Q: What does ML-r²SCAN+rVV10 with HSE06 band edges give for Cmmm Nb5B6(010) on P63/mmc MnTe(10-10) (remark: this method failed a lab check)?
A: The electron barrier is 0.83 eV.

Q: What does ML-r²SCAN+rVV10 with HSE06 band edges give for Fm-3m NdSb(100) on R-3c ScF3(01-12), fit 2 (remark: this method failed a lab check; 4f levels left out)?
A: The electron barrier is 1.62 eV.

Q: What does ML-r²SCAN+rVV10 with HSE06 band edges give for Li3As(0001) covered by δ-NbN(100), lattice match 2 (remark: this method failed a lab check)?
A: The electron barrier is 0.10 eV.

Task: estimate the ML-r²SCAN+rVV10 with HSE06 band edges result for AgInSe2(103) covered by MgAu(110) (remark: this method failed a lab check).
Answer: electron barrier -0.13 eV

Q: What does ML-r²SCAN+rVV10 with HSE06 band edges give for Fm-3m Au(111) on P-43m Cu3TaSe4(110) (remark: this method failed a lab check)?
A: The electron barrier is 1.44 eV.

Q: What does ML-r²SCAN+rVV10 with HSE06 band edges give for Fm-3m ZrB12(110) on Fm-3m LiI(100) (remark: this method failed a lab check)?
A: The electron barrier is 2.88 eV.

Q: What does ML-r²SCAN+rVV10 with HSE06 band edges give for rhombohedral GeTe(11-20) covered by Ru(10-10) (remark: this method failed a lab check)?
A: The electron barrier is 0.56 eV.

Task: estimate the ML-r²SCAN+rVV10 with HSE06 band edges result for PbSe(100) covered by LaZn5(11-21) (remark: this method failed a lab check).
Answer: electron barrier -0.26 eV

Q: What does ML-r²SCAN+rVV10 with HSE06 band edges give for InN(0001)B covered by LaPd3(100), lattice match 4 (remark: this method failed a lab check)?
A: The electron barrier is -0.66 eV.

Q: What does ML-r²SCAN+rVV10 with HSE06 band edges give for ThOTe(001) covered by SrRuO3(010) (remark: this method failed a lab check)?
A: The electron barrier is -0.15 eV.

Task: estimate the ML-r²SCAN+rVV10 with HSE06 band edges result for RbTmO2(0001) covered by Ta(110) (remark: this method failed a lab check; 4f levels left out).
Answer: electron barrier 4.43 eV

Task: estimate the ML-r²SCAN+rVV10 with HSE06 band edges result for I4/mcm Ta2Si(101) on Pnma Sn2S3(001) (remark: this method failed a lab check).
Answer: electron barrier 0.61 eV

Task: estimate the ML-r²SCAN+rVV10 with HSE06 band edges result for NdPO4(010) covered by LaMg2(111) (remark: this method failed a lab check; 4f levels left out).
Answer: electron barrier 2.07 eV

Task: estimate the ML-r²SCAN+rVV10 with HSE06 band edges result for MnTe(10-12) covered by Ni2Si(100) (remark: this method failed a lab check).
Answer: electron barrier 0.81 eV

Q: What does ML-r²SCAN+rVV10 with HSE06 band edges give for PbO(100) covered by CrB(111) (remark: this method failed a lab check)?
A: The electron barrier is 1.01 eV.

Q: What does ML-r²SCAN+rVV10 with HSE06 band edges give for Fd-3m MgCu2(110) on Ia-3 Pr2O3(110) (remark: this method failed a lab check; 4f levels left out)?
A: The electron barrier is 1.17 eV.

Task: estimate the ML-r²SCAN+rVV10 with HSE06 band edges result for ZrS3(001) covered by Nb3Sn(110) (remark: this method failed a lab check).
Answer: electron barrier 0.06 eV

Q: What does ML-r²SCAN+rVV10 with HSE06 band edges give for InNbO4(010) covered by TaN(10-11) [P-62m] (remark: this method failed a lab check)?
A: The electron barrier is 0.76 eV.

Q: What does ML-r²SCAN+rVV10 with HSE06 band edges give for Tl2PtCl6(111) covered by Dy(0001) (remark: this method failed a lab check; 4f levels left out)?
A: The electron barrier is 0.24 eV.

Q: What does ML-r²SCAN+rVV10 with HSE06 band edges give for RbAu(110) covered by TiN(100) (remark: this method failed a lab check)?
A: The electron barrier is -0.19 eV.

Q: What does ML-r²SCAN+rVV10 with HSE06 band edges give for rhombohedral InSe(0001) covered by TaS3(10-1) (remark: this method failed a lab check)?
A: The electron barrier is 0.34 eV.

Task: estimate the ML-r²SCAN+rVV10 with HSE06 band edges result for DyCl3(010) covered by Nb2Se(001) (remark: this method failed a lab check; 4f levels left out).
Answer: electron barrier 0.27 eV

Q: What does ML-r²SCAN+rVV10 with HSE06 band edges give for P42/mnm MoO2(100) on I-42d CdGeAs2(100) (remark: this method failed a lab check)?
A: The electron barrier is 0.35 eV.

Q: What does ML-r²SCAN+rVV10 with HSE06 band edges give for P-3m1 Sc2C(0001) on P-3m1 Pd3P2S8(0001) (remark: this method failed a lab check)?
A: The electron barrier is 0.91 eV.

Q: What does ML-r²SCAN+rVV10 with HSE06 band edges give for P63/mmc La(0001) on P-3m1 MgO2H2(0001) (remark: this method failed a lab check)?
A: The electron barrier is 1.66 eV.

Q: What does ML-r²SCAN+rVV10 with HSE06 band edges give for P21/m HfTe3(001) on P63/mmc MnTe(10-10) (remark: this method failed a lab check)?
A: The electron barrier is 0.66 eV.

Task: estimate the ML-r²SCAN+rVV10 with HSE06 band edges result for YPtSb(110) covered by NiTe2(0001) (remark: this method failed a lab check).
Answer: electron barrier 0.66 eV

Q: What does ML-r²SCAN+rVV10 with HSE06 band edges give for AgInSe2(103) covered by PtSi(100) (remark: this method failed a lab check)?
A: The electron barrier is 0.04 eV.

Q: What does ML-r²SCAN+rVV10 with HSE06 band edges give for Fm-3m ThN(100) on P-4m2 HgCdTe2(001) [zincblende (100)] (remark: this method failed a lab check)?
A: The electron barrier is -0.37 eV.

Q: What does ML-r²SCAN+rVV10 with HSE06 band edges give for MgS(100) covered by Pd3S(001) (remark: this method failed a lab check)?
A: The electron barrier is 1.82 eV.

Task: estimate the ML-r²SCAN+rVV10 with HSE06 band edges result for monoclinic BaNb2O6(010) covered by MnPt(110) (remark: this method failed a lab check).
Answer: electron barrier 0.43 eV

Task: estimate the ML-r²SCAN+rVV10 with HSE06 band edges result for Bi2O2Se(112) covered by HfB2(11-20) (remark: this method failed a lab check).
Answer: electron barrier -0.46 eV